Compound & Symmetry & Theory & Remark & Result \\
\hline
RuLa$_{3}$Sr & Pm-3m & ML-r2SCAN & - & total magnetic moment per atom 0.005 μ_B/atom \\
a-Zr$_{0.96}$Hf$_{0.04}$O$_{1.69}$N$_{0.21}$ & - & ML-r²SCAN+rVV10 & a learned potential made the glass & mean nearest-neighbour bond distance 2.142 angstrom \\
SnGa$_{2}$Zn$_{27}$S$_{31}$ & Cmc2$_{1}$ & ML-r²SCAN shifted to the HSE06 gap & - & energy at which direct absorption first reaches 10 per micrometre 3.58 eV \\
CoAs4O12 & C2 & ML-r²SCAN+U shifted to the HSE06 gap & - & optical absorption coefficient for vertical transitions at a wavelength of 589 nm 0.0 per μm \\